AgMgInSe3 (I-4) by ML-DFT (r2SCAN) => formation energy -0.8 eV per atom
HfVAl (Imma) by ML-DFT (r2SCAN) => rigidity modulus 78 GPa
amorphous Si87B13 oxynitride with 81% N by ML-r²SCAN with HSE06's shift (remark: a learned potential made the glass; this method failed a lab check) => estimated Eg (Tauc) 4.6 eV
K3NaTa4O12 (Im-3m) by ML-DFT (r2SCAN) => estimated bandgap energy 2.7 eV
Tb2Ir2Ge (C2/c) by ML-DFT (r2SCAN) (remark: 4f levels left out) => estimated bandgap energy 0.0 eV
NbS3 (P2_1/c), F_S defect by ML-hybrid DFT (HSE06) (remark: further charges may be stable) => ε(+1/0) − Ev 0.3 eV
Mn2Ti3HfO12 (Cmmm) by ML-r²SCAN+U, with PBEsol+U's ε∞ => static dielectric constant 66
LaP2O2N3 (P21/c) by ML-DFT (r2SCAN) => mean linear CTE at 300 K 6 10⁻⁶/K
MoSiO5 (Cc), (11-1) surface, from the bulk band edges by ML-hybrid DFT (HSE06) => VBM depth below vacuum 9.8 eV
CrPdAs (P-62m), (10-10) facet by ML-DFT (r2SCAN) => vacuum work function 4.5 eV
NaSc3Ta10SiO23 (Pnma), (010) facet by ML-RPBE => DFT (RPBE) adsorption energy for N* -0.3 eV
In0.25Ga0.75As/InAs0.125P0.875 on In0.375Al0.625As(001) by ML-HSE06 with spin–orbit coupling (remark: this method failed a lab check) => band offset VBM(In0.25Ga0.75As) − VBM(InAs0.125P0.875) 0.4 eV